ML-r2SCAN predicts that ordered Mg0.5Cd0.5SiP2 (#82) has a largest longitudinal d of 1.4 pC/N. ML-r²SCAN+rVV10 and r²SCAN predicts that HgCd7Se8 (F-43m) has a largest longitudinal d of 6.2 pC/N. ML-r2SCAN predicts that Sc2WO6 (P321) has a largest longitudinal d of 2.2 pC/N. ML-r²SCAN+rVV10 and r²SCAN predicts that Ba3Ca3Sb4P2 (#189) has a largest longitudinal d of 1.3 pC/N. ML-r²SCAN+U and HSE06 gives Ni2GaSbO6 (R3) a largest longitudinal d of 3.2 pC/N. ML-r2SCAN predicts that LiZn2BS4 (#6) has a largest longitudinal d of 2.8 pC/N. ML-r2SCAN gives Ga3In2P3S3 (Pmm2) a largest longitudinal d of 4.6 pC/N. ML-r2SCAN gives MgAlGaS4 (#156) a largest longitudinal d of 5.1 pC/N.